Surrogate-model predictions

estimated hybrid DFT (HSE06) gives the Na-Co pair (Na_Hf–Co_i) in polar orthorhombic hafnium oxide (Pca21) (remark: shallow levels aren't counted) a trap level E_t − E_v (3-/4-) of 5.56 eV.
ML-hybrid DFT (HSE06) gives the K-Si pair (K_Si–Si_C) in 4H-silicon carbide (remark: shallow levels aren't counted) a trap level E_t − E_v (1+/0) of 1.28 eV.